Output of a DFT surrogate (not first-principles results).

ML-r²SCAN+rVV10 with HSE06 band edges run on Ag2MgSiTe4 (I-42m), oxygen substitutional on tellurium, at the chemical potential limit most favorable to the defect (remark: further charges may be stable) finished: defect formation energy at mid-gap = 2.42 eV
ML-r²SCAN with HSE06 band edges run on BaNbSbO6 (P-31c), europium substitutional on barium, at the chemical potential limit most favorable to the defect (remark: further charges may be stable) finished: defect formation energy at mid-gap = -0.16 eV